Estimates for ideal, clean interfaces

Crystal  Functional  Remark  Work of interfacial separation [J/m²]
R-3m KLaO2(0001) on Pnma GeS(100)  surrogate r²SCAN+rVV10  -  0.19
cubic TiC(100)/cubic Ir(100)  surrogate r²SCAN+rVV10  -  3.87
fluorite-type NiSi2(111)/cubic K2O(111)  surrogate r²SCAN+rVV10  this method failed a lab check: work of separation  0.59
Fm-3m LaS(100) on Ibam Ba2ZnAs2(010)  surrogate r²SCAN+rVV10  this method failed a lab check: work of separation  0.58
P4/nmm TmOI(001) on I4/mmm Dy2O2Te(103)  surrogate r²SCAN+rVV10  -  0.35
cubic AlAs(110)/rhombohedral RbSmSe2(10-11)  surrogate r²SCAN+rVV10  -  0.33
trigonal HfS2(0001)/orthorhombic InS(101)  surrogate r²SCAN+rVV10  -  0.44
CsCl-type HoHg(110)/cubic Si(110)  surrogate r²SCAN+rVV10  this method failed a lab check: work of separation  2.7
tetragonal Sm2O2Te(103)/orthorhombic CaCl2(110)  surrogate r²SCAN+rVV10  -  0.73
Fm-3m LaH2(111) on I222 Ag2BaSnS4(100)  surrogate r²SCAN+rVV10  this method failed a lab check: work of separation  1.66
Pm-3m SrTl(111) on P-6m2 MoP(0001)  surrogate r²SCAN+rVV10  -  2.76
hexagonal Pd2Si(11-21)/tetragonal Ta5Si3(110)  surrogate r²SCAN+rVV10  -  3.93
P63/mmc Mg(0001) on Pm-3m Ti3AlN(111)  surrogate r²SCAN+rVV10  -  2.12
trigonal Hf2N2S(01-11)/trigonal ZrS2(0001)  surrogate r²SCAN+rVV10  -  0.37
hexagonal Ti2AlC(0001)/cubic LiCl(100)  surrogate r²SCAN+rVV10  this method failed a lab check: work of separation  0.76
Pbca ZnSb(001) on Cmc21 K2S3(110)  surrogate r²SCAN+rVV10  -  0.44
tetragonal TiAl(110)/marcasite-type NiSb2(110)  surrogate r²SCAN+rVV10  -  2.92
orthorhombic Ta5B6(010)/trigonal NiTe2(0001)  surrogate r²SCAN+rVV10  -  1.82
cubic CoGa(110)/fluorite-type NiSi2(111)  surrogate r²SCAN+rVV10  -  2.57
orthorhombic CoGe2(110)/perovskite LaLuO3(100)  surrogate r²SCAN+rVV10  this method failed a lab check: work of separation  1.62
TiSi2(111) (Fddd)/tetragonal Hf3Si2(111)  surrogate r²SCAN+rVV10  -  3.3
fcc Al(100)/monoclinic TaON(100)  surrogate r²SCAN+rVV10  this method failed a lab check: work of separation  1.58
tetragonal Ta5Si3(211)/tetragonal CoPt(100)  surrogate r²SCAN+rVV10  -  4.78
hexagonal PtSb(10-10)/orthorhombic SrHfO3(010)  surrogate r²SCAN+rVV10  this method failed a lab check: work of separation  0.6